Rough figures, taken from calculations and perturbed at random

With approximate r2SCAN, we obtain for interstitial He atoms in CoSi2 (fluorite-type) a migration barrier (in all three dimensions) of 3.1 eV.

Calculations on migration of interstitial P in Ga2O3 (C2/m) (β-phase, charge +3) with approximate r2SCAN yield a hopping barrier for long-range diffusion (along [0 1 0]) of 1.64 eV.

Calculations on the -1 state of Sc_Zn + V_Zn complex in zinc-blende ZnS with approximate HSE06 yield a migration energy (in all three dimensions) of 1.36 eV.

With approximate HSE06, we obtain for the +2 state of interstitially diffusing Be in GaSb (zinc-blende) (remark: r2SCAN's barrier changed by +0.40 eV from the smaller supercell to the larger, so it may not be converged in the cell's size) a rate-limiting migration barrier (in all three dimensions) of 0.36 eV.